{"compound": "Mo₂HgPrO₈", "space_group": "P1̄", "method": "ML-r2SCAN meta-GGA", "remark": "4f levels left out", "estimated electronic band gap [eV]": 2.84}
{"compound": "HGeTiN4", "space_group": "P4122", "method": "ML-r2SCAN meta-GGA", "estimated electronic band gap [eV]": 0.00}
{"compound": "ReFeZn", "space_group": "R-3m", "method": "ML-r2SCAN meta-GGA", "estimated electronic band gap [eV]": 0.00}
{"compound": "Cu₃SbTe₄", "space_group": "Pmn2₁", "method": "ML-r2SCAN+rVV10", "estimated electronic band gap [eV]": 0.00}
{"compound": "Mo₂W₂Sb₃Te₂", "space_group": "Pnn2", "method": "ML-r2SCAN+D4", "estimated electronic band gap [eV]": 0.00}
{"compound": "In₆LiMg₁₂", "space_group": "R3̄", "method": "ML-r2SCAN+rVV10", "estimated electronic band gap [eV]": 0.00}
{"compound": "CuCo2O4", "space_group": "P21/c", "method": "ML-r2SCAN+U", "estimated electronic band gap [eV]": 1.21}
{"compound": "SnNi₈Mg₃", "space_group": "R3m", "method": "ML-r2SCAN meta-GGA", "estimated electronic band gap [eV]": 0.00}
{"compound": "In₅Mg₂RbTe₁₀", "space_group": "Cmmm", "method": "ML-r2SCAN+rVV10", "estimated electronic band gap [eV]": 0.70}
{"compound": "Au₃Pt₃Cu₂Zn₄Al₆Sc₆", "space_group": "P4/nmm", "method": "ML-r2SCAN meta-GGA", "estimated electronic band gap [eV]": 0.00}
{"compound": "PdNaIO₆", "space_group": "P312", "method": "ML-r2SCAN meta-GGA", "estimated electronic band gap [eV]": 2.07}
{"compound": "Al₂Mn₃B₂", "space_group": "Cmmm", "method": "ML-r2SCAN meta-GGA", "estimated electronic band gap [eV]": 0.00}